Compound; Symmetry; Case; Theory; Remark; Result
W2SeS3; Pm; Ti on W's site; ML-r2SCAN+rVV10 with HSE06 band edges; further charges may be stable; transition level above valence band (0/-1) 0.1 eV
MgIn₂GeN₄; I4̄2m; -; ML-r2SCAN meta-GGA; -; electronic permittivity by r2SCAN 6.0
CaMgTi₂N₄; P2₁3; -; ML-r2SCAN meta-GGA; -; predicted band gap 2.0 eV
Ca(IO₃)₂; C2/c; -; ML-HSE06 hybrid DFT; -; predicted band gap 5.1 eV
interface of germanium with Si₀.₉₆₈₇₅Ge₀.₀₃₁₂₅ (substrate: Si₀.₅Ge₀.₅(001)); -; -; ML-HSE06 + SOC; this method failed a lab check; hole barrier from the first layer into the second 0.8 eV
Mo₃Sc/amorphous alumina; -; -; ML-r2SCAN meta-GGA; "a learned potential made the glass; this method failed a lab check"; effective work function 3.6 eV
amorphous Sc41Si35Ti24 oxide; -; -; ML-r2SCAN meta-GGA; a learned potential made the glass; predicted gap with tail states 3.3 eV
interface of Ca₀.₅Pb₀.₅Hf₀.₂₅Sn₀.₇₅O₃ with BiAl₀.₅Ga₀.₅O₃ (substrate: Sr₀.₅Pb₀.₅Zr₀.₂₅Sn₀.₇₅O₃(001)); -; -; an ML model of a dielectric-dependent hybrid + SOC; this method failed a lab check; electron barrier from the first layer into the second -1.4 eV
Pr₂₄Mg₇Ti; P3̄m1; -; ML-r2SCAN meta-GGA; 4f levels left out; predicted band gap 0.0 eV
interface of Zn₀.₄₃₇₅Cd₀.₅₆₂₅Se with indium arsenide (substrate: ZnTe(001)); -; -; ML-HSE06 + SOC; this method failed a lab check; hole barrier from the first layer into the second -0.7 eV
EuPO4; P21/c; -; ML-r2SCAN meta-GGA; without LO-TO splitting; top optical phonon 1121 cm-1
rhombohedral potassium lutetium sulfide (0001) grown on tetragonal niobium phosphide (001); -; -; ML-r2SCAN+rVV10; this method failed a lab check; work of separation 0.4 J/m²
Sc₆RhAl₂; Pmn2₁; -; ML-r2SCAN meta-GGA; -; energy of formation -0.5 eV/atom
CoNi₁₂H₁₂N₈O₂; P2₁/c; -; ML-HSE06 hybrid DFT; -; predicted band gap 0.3 eV
bilayer Nb2Pd3Te5; -; -; ML-r2SCAN+rVV10; this method failed a lab check; work of separation 0.37 J/m²
AuIn₂(111)/1L molybdenum disulfide contact; -; -; ML-r2SCAN+rVV10 with HSE06 band edges; this method failed a lab check; electron barrier 0.4 eV
a-As₅Sb₂₃Se₇₂; -; -; ML-r2SCAN+D3; a learned potential made the glass; predicted gap without tail states 1.1 eV
interface of In₀.₀₆₂₅Ga₀.₉₃₇₅P₀.₉₃₇₅Sb₀.₀₆₂₅ with AlAs₀.₁₂₅P₀.₈₇₅ (substrate: GaAs(001)); -; -; ML-HSE06 + SOC; this method failed a lab check; hole barrier from the first layer into the second 0.7 eV
Li₄ThSe₄; C2/m; -; ML-r2SCAN meta-GGA; -; hole mass 1.3 m_e
a-As₅₅Se₂₁Si₆Te₁₈; -; -; ML-r2SCAN meta-GGA; a learned potential made the glass; static dielectric constant 15
crystalline NbZrN₂/amorphous zirconia; -; -; ML-r2SCAN meta-GGA; "a learned potential made the glass; this method failed a lab check"; effective work function 3.5 eV
Lu₄Al₄O₁₁; P1; -; ML-r2SCAN meta-GGA; -; static permittivity 18
a-HfO₂-ZrO₂-MgO (38 mol% ZrO₂ and 24 mol% MgO, balance HfO₂); -; -; ML-r2SCAN with HSE06's shift; "a learned potential made the glass; this method failed a lab check"; predicted Tauc gap 5.3 eV
Er₂NiGe₂; C2/m; -; ML-r2SCAN meta-GGA; -; plasma frequency 2.6 eV
KSbB₂O₆; Cc; -; ML-r2SCAN+U; without LO-TO splitting; top optical phonon 1455 cm-1
RbInCu₂Si₂S₈; I4̄; -; ML-r2SCAN+rVV10; -; energy of formation -0.7 eV/atom
SrNi₂Pd; P6₃/mmc; neutral Ni vacancy, Ni-rich conditions; ML-r2SCAN meta-GGA; -; defect formation energy 0.5 eV
C₄H₈N₁₆O₂; P3; O interstitial; ML-DD-RSH-CAM; further charges may be stable; transition level above valence band (0/-1) 4.3 eV
MgZnSi₂P₄; I4̄; -; ML-r2SCAN meta-GGA; without LO-TO splitting; top optical phonon 485 cm-1
orthorhombic palladium disulfide (001) on an orthorhombic Cd₂GeAs₄(001) substrate; -; -; ML-r2SCAN+rVV10 with HSE06 band edges; -; valence offset (film less substrate) -0.3 eV
Ba₃S₂; R3̄m; -; ML-r2SCAN+rVV10; -; energy of formation -1.9 eV/atom
R-3m RbErO2(0001) on P-3m1 Ge2Sb2Te5(0001); -; -; ML-r2SCAN+rVV10; this method failed a lab check; work of separation 0.3 J/m²